# Estimates from a network trained on simulations (not first-principles results)

## amorphous As18Sb13Te58Se11
ML-r2SCAN+D3 results
remark: a learned potential made the glass
E_form: 0.05 eV per atom

## Ti₂₁.₂Si₁₅.₄O₄₃.₇N₁₉.₇ glass
ML-r2SCAN meta-GGA results
remark: a learned potential made the glass
E_form: -2.30 eV per atom

## Mg₂₂Si₂₂O₃₆.₄N₁₉.₆ glass
ML-r2SCAN meta-GGA results
remark: a learned potential made the glass
E_form: -2.24 eV per atom

## Ta₁₇.₁Si₁₃.₂Y₅.₃O₃₈.₆N₂₅.₇ glass
ML-r2SCAN meta-GGA results
remark: a learned potential made the glass
E_form: -2.22 eV per atom